Surrogate-model predictions

a cubic VN(100)/trigonal CaZn2As2(0001) junction was studied in ML-predicted r2SCAN+rVV10 (remark: this method failed a lab check: work of separation), where its interfacial work of separation equals 1.1 J/m².